{"formula": "Rb2UO4", "sg": "I4/mmm", "xc": "ML-r²SCAN+rVV10", "elastic shear modulus [GPa]": 28.7}
{"formula": "Sr2BeGeF2", "sg": "P63/mmc", "xc": "ML-r²SCAN+rVV10", "elastic shear modulus [GPa]": 41.1}
{"formula": "HTeO3F", "sg": "P212121", "xc": "ML-r²SCAN+rVV10", "elastic shear modulus [GPa]": 24.2}
{"formula": "NiSn6Te2Pd3Se4", "sg": "R-3m", "xc": "ML-DFT-r2SCAN", "elastic shear modulus [GPa]": 26.4}
{"formula": "Na6RaBr8", "sg": "Fm-3m", "xc": "ML-r²SCAN+rVV10", "elastic shear modulus [GPa]": 10.9}
{"formula": "Ca7ZnSiNi3Ge6", "sg": "P63/mmc", "xc": "ML-DFT-r2SCAN", "elastic shear modulus [GPa]": 35.9}
{"formula": "YIrZn", "sg": "P-62m", "xc": "ML-DFT-r2SCAN", "elastic shear modulus [GPa]": 40.6}
{"formula": "Mg3CoAl4", "sg": "Cmmm", "xc": "ML-DFT-r2SCAN", "elastic shear modulus [GPa]": 42.0}